Estimates, from a fitted model

Columns: ML-estimated bandgap [eV]; ML-estimated melting point [kelvins]
Cs3Sb0.2Bi1.8Cl9 = 3.04 930
Pt3Sc4O12 = 2.18 1942
Fe0.96P4Rh0.04Si4 (space group P1) = 1.25 1432
Na6AsSe5Br = 2.06 878
Se0.8S0.2 = 1.96 470
Ca0.09Zn0.91O = 3.30 1897
B66Tm = 0.88 2285
InTe4GeBi = 0.36 825
Li1.8Na0.2O = 6.49 1395
GaS8InHg5 = 1.83 1053
Cs3B3Se6.1O3.9 (space group P-1) = 2.64 712
Ga4GeSe7 (space group Pc) = 2.50 1144
YNb0.6P0.4O4 = 4.58 2087
Cs2DyAg3S4 = 2.38 1287
Cs2Sn0.89S0.11Cl6 = 3.78 788
Sn0.88In0.12Bi2Se4 = 0.51 956
Zn2.73In0.0036Al0.1764N2 = 1.79 1580
Y1.3In0.7O3 = 4.21 2374
Cs0.95Rb0.05GeI3 = 1.63 723
Cu2Fe4Sm2O11 (space group Pmna) = 1.71 1708
Cu8SiO6 = 2.09 1377
Ag5Nb2.85V0.15O10 = 2.89 1141
GdMg0.05Fe0.95SO2 = 1.59 1735
La0.9Er0.1N0.94 = 1.43 2202
HoFe0.82Cr0.18O3 = 2.00 1995
PtS0.9Se0.1O = 1.22 1117
B3As3Ir = 1.24 1609
BeK2Te2 = 3.21 1033
TlS0.1SbSe1.9 = 1.01 755
WTe4.5Se1.5ICl6 = 1.38 582
CuGaS1.24Se0.76 = 2.12 1367
Ag2Zn3Te4 = 1.65 1186